| crystal | space group | case | functional | result |
|---|---|---|---|---|
| gallium sulfide (Ga2S3) | R-3c, No. 167 | Ga diffusion via vacancies, ion charge: 3, path: the easiest | ML-r2SCAN on a learned potential's paths | barrier height for migration 0.97 eV |
| La2IrSn | P4/mbm | - | ML-r2SCAN, quasi-harmonic to first order | r2SCAN-calculated average linear thermal expansivity at T = 300 K 12.6 ppm/K |